Estimated by a model fitted to DFT

With ML-estimated HSE06, we obtain for Zr on Hf's site next to interstitial Cr in HfO2 in Pca21 a pairing energy for Fermi level at the conduction band minimum (positive = bound) of 0.09 eV.
With ML-HSE06, we obtain for the Sn_Si–Y_Si pair in low quartz (SiO2) a pairing energy for Sn_Si^1- + Y_Si^1- → (Sn_Si–Y_Si)^2- (positive = bound) of -0.99 eV.
Calculations on the Ag_Zr–La_Zr pair in monoclinic ZrO2 in P21/c with surrogate HSE06 yield a pairing energy for Ag_Zr^0 + La_Zr^0 → (Ag_Zr–La_Zr)^0 (positive = bound) of 1.06 eV.
Calculations on the S_O–F_i pair in beta-Ga2O3 with surrogate HSE06 yield a pairing energy for neutral pair from neutral constituents (positive = bound) of 0.83 eV.
Calculations on the Cl_i–Na_i pair in diamond cubic Si in Fd-3m with ML-predicted HSE06 yield a pairing energy for Fermi level at the valence band maximum (positive = bound) of -0.06 eV.
With surrogate HSE06, we obtain for the V_Mo–Be_i pair in molybdenite (MoS2) in P63/mmc a pairing energy for V_Mo^2- + Be_i^0 → (V_Mo–Be_i)^2- (positive = bound) of 2.98 eV.
With ML-estimated HSE06, we obtain for Mo on B's site next to a vacancy of B in h-BN in P63/mmc a pairing energy for Fermi level in the middle of the gap (positive = bound) of 3.54 eV.
With surrogate HSE06, we obtain for the Cr_i–H_i pair in 4H-SiC a pairing energy for Cr_i^1+ + H_i^1+ → (Cr_i–H_i)^2+ (positive = bound) of 0.27 eV.
Calculations on the As_Ge–Li_i pair in diamond-cubic Ge with ML-predicted HSE06 yield a pairing energy for As_Ge^1+ + Li_i^1+ → (As_Ge–Li_i)^2+ (positive = bound) of -0.33 eV.
With surrogate HSE06, we obtain for the Mg_Cu–Sb_Cu pair in cuprite Cu2O a pairing energy for Fermi level in the middle of the gap (positive = bound) of 0.17 eV.
With surrogate HSE06, we obtain for the Nb_Sn–Li_i pair in cassiterite (SnO2) a pairing energy for Nb_Sn^1+ + Li_i^1+ → (Nb_Sn–Li_i)^2+ (positive = bound) of -0.27 eV.
Calculations on the C_N–Ge_Si pair in sinoite (Si2N2O) with ML-predicted HSE06 yield a pairing energy for C_N^1- + Ge_Si^2- → (C_N–Ge_Si)^3- (positive = bound) of -1.2 eV.
Calculations on the Re_Zr–Na_i pair in ordered Hf0.5Zr0.5O2 in Pc (ordered alloy phase) with estimated HSE06 yield a pairing energy for neutral pair from neutral constituents (positive = bound) of 1.23 eV.
With estimated HSE06, we obtain for the Be_Hf–Y_Si pair in zircon-type HfSiO4 a pairing energy for Be_Hf^1+ + Y_Si^1+ → (Be_Hf–Y_Si)^2+ (positive = bound) of 2.04 eV.
With ML-HSE06, we obtain for the Sn_In–Sr_In pair in InGaZnO4 in P2/m (ordered alloy phase) a pairing energy for Sn_In^1+ + Sr_In^1- → (Sn_In–Sr_In)^0 (positive = bound) of 0.4 eV.
With ML-predicted HSE06, we obtain for the Ga_Y–Ge_Y pair in cubic Y2O3 a pairing energy for Ga_Y^1- + Ge_Y^1- → (Ga_Y–Ge_Y)^2- (positive = bound) of 0.47 eV.